Within ML-r²SCAN, Zr2Se3 (P-31c) is found to have a shear modulus of 42.9 GPa.

Within ML-r²SCAN, BiLaO6Pb (P312, #149) is found to have a shear modulus of 43.8 GPa.

NaPrSe3Sn (P3m1, #156) was studied in ML-r2SCAN+rVV10, where its shear modulus equals 23.4 GPa.

SrCu9Si4 (I4/mcm) was studied in ML-r²SCAN, where its shear modulus equals 76 GPa.